Estimates for ideal, clean interfaces

Fm-3m Pt (100)/I-42m Cu<sub>2</sub>HgSiTe<sub>4</sub> (103)
functional: surrogate r²SCAN+rVV10
remark: this method failed a lab check: work of separation
work of separation (WoS): 2.79 J/m^2

Pm-3m TiRu(110) on Fm-3m NaBr(110)
functional: surrogate r²SCAN+rVV10
remark: this method failed a lab check: work of separation
work of separation (WoS): 0.7 J/m^2

P21212 Pd7Se4(110) on P63/mmc Ru(10-10)
functional: surrogate r²SCAN+rVV10
work of separation (WoS): 3.39 J/m^2

R-3c Ti<sub>2</sub>O<sub>3</sub> (11-20)/F-43m ZrCoBi (110)
functional: surrogate r²SCAN+rVV10
remark: this method failed a lab check: work of separation
work of separation (WoS): 1.63 J/m^2

P4<sub>2</sub>/mnm MoO<sub>2</sub> (101)/Pnma YFeO<sub>3</sub> (001)
functional: surrogate r²SCAN+rVV10
remark: this method failed a lab check: work of separation
work of separation (WoS): 1.91 J/m^2

P63/mmc ZrNi3(0001) on Pbcn Mo2C(010)
functional: surrogate r²SCAN+rVV10
work of separation (WoS): 4.37 J/m^2

Im-3m Na (100)/I4/mmm Ca<sub>4</sub>As<sub>2</sub>O (101)
functional: surrogate r²SCAN+rVV10
remark: this method failed a lab check: work of separation
work of separation (WoS): 0.64 J/m^2

Cmcm TaB (001)/Fm-3m MgO (100)
functional: surrogate r²SCAN+rVV10
remark: this method failed a lab check: work of separation
work of separation (WoS): 1.61 J/m^2

P4/nmm PaAs2(001) on Fm-3m HgF2(111)
functional: surrogate r²SCAN+rVV10
remark: this method failed a lab check: work of separation
work of separation (WoS): 2.61 J/m^2

P4/mmm MnIr (110)/R-3m CuCrO<sub>2</sub> (1-102)
functional: surrogate r²SCAN+rVV10
remark: this method failed a lab check: work of separation
work of separation (WoS): 2 J/m^2

Fm-3m Th (110)/P4<sub>2</sub>/mnm GeO<sub>2</sub> (110)
functional: surrogate r²SCAN+rVV10
remark: this method failed a lab check: work of separation
work of separation (WoS): 2.53 J/m^2

Pm-3m TaIr<sub>3</sub> (100)/Pm-3m CsPbCl<sub>3</sub> (100)
functional: surrogate r²SCAN+rVV10
remark: this method failed a lab check: work of separation
work of separation (WoS): 1.66 J/m^2

R32 Ni<sub>3</sub>Se<sub>2</sub> (11-20)/R-3m MgCN<sub>2</sub> (01-12)
functional: surrogate r²SCAN+rVV10
remark: this method failed a lab check: work of separation
work of separation (WoS): 0.93 J/m^2

Pnma Fe<sub>3</sub>C (110)/P-3m1 CaMg<sub>2</sub>Sb<sub>2</sub> (0001)
functional: surrogate r²SCAN+rVV10
remark: this method failed a lab check: work of separation
work of separation (WoS): 1.64 J/m^2

Pm-3m SrHg (100)/R-3 La<sub>4</sub>Ti<sub>3</sub>O<sub>12</sub> (10-14)
functional: surrogate r²SCAN+rVV10
remark: this method failed a lab check: work of separation
work of separation (WoS): 1.02 J/m^2

Fd-3m PrMg2(110) on Fm-3m TiN(100)
functional: surrogate r²SCAN+rVV10
work of separation (WoS): 1.72 J/m^2

Fm-3m Ir(111) on Pnma SrSnO3(010)
functional: surrogate r²SCAN+rVV10
remark: this method failed a lab check: work of separation
work of separation (WoS): 2.14 J/m^2

P-3m1 Ta<sub>2</sub>C (0001)/Fm-3m KF (100)
functional: surrogate r²SCAN+rVV10
remark: this method failed a lab check: work of separation
work of separation (WoS): 0.42 J/m^2

Ni (001) coating on Zr-ended CaZrO<sub>3</sub> (010)
functional: surrogate r²SCAN+rVV10
remark: this method failed a lab check: a work of adhesion's change between two substrates
interfacial cleavage energy: 1.85 J/m^2

Pm-3n Mo3Ga(110) on P4mm BaTiO3(210)
functional: surrogate r²SCAN+rVV10
remark: this method failed a lab check: work of separation
work of separation (WoS): 2.39 J/m^2

I4/mmm NbPd<sub>3</sub> (101)/P4<sub>2</sub>/nmc HfO<sub>2</sub> (101)
functional: surrogate r²SCAN+rVV10
remark: this method failed a lab check: work of separation
work of separation (WoS): 2.06 J/m^2

Fm-3m NaH(100) on P63/mmc MoSe2(0001)
functional: surrogate r²SCAN+rVV10
work of separation (WoS): 0.29 J/m^2

P-31c Ti<sub>6</sub>O (0001)/Fm-3m ErSb (100)
functional: surrogate r²SCAN+rVV10
work of separation (WoS): 2.47 J/m^2

P-3m1 HfTe<sub>2</sub> (0001)/P6<sub>3</sub>/mcm Mn<sub>5</sub>Ge<sub>3</sub> (10-10)
functional: surrogate r²SCAN+rVV10
work of separation (WoS): 0.65 J/m^2